compound, space group, method, ε_inf
Ca3Zn2Cd3Te8, P-42_1m, ML-r²SCAN and r²SCAN+rVV10, 6.22